compound, space group, functional, direct-transition absorption onset at α = 10 × 10⁴ cm⁻¹ [eV]
MgAg6Rh3F17, I-4, ML-r2SCAN shifted to the HSE06 gap, 3.88
Ca3Sb2Te2Se4, R-3m, ML-r2SCAN+rVV10 shifted to the HSE06 gap, 2.10
C24H30Cl2Sb2O6, P-1, ML-r2SCAN+rVV10 shifted to the HSE06 gap, 4.12
C26H36I2O2, R-3, ML-r2SCAN+rVV10 shifted to the HSE06 gap, 4.09
RbLiPbBr6, P312, ML-r2SCAN+rVV10 shifted to the HSE06 gap, 2.18
Ra3CaNb2O9, P-3m1, ML-r2SCAN shifted to the HSE06 gap, 4.88
Ca11Os4O24, Pca21, ML-r2SCAN shifted to the HSE06 gap, 1.70
Ag9Si2O8(IO3), P1, ML-r2SCAN shifted to the HSE06 gap, 2.17
Cd3AsI2Br, Pm, ML-r2SCAN+rVV10 shifted to the HSE06 gap, 3.15
ZrH29C23, P63/m, ML-r2SCAN+rVV10 shifted to the HSE06 gap, 2.19
C7H16CsCl3O4, P-1, ML-r2SCAN+rVV10 shifted to the HSE06 gap, 7.53
BaSrAl2TeW2O13, P-1, ML-r2SCAN shifted to the HSE06 gap, 4.77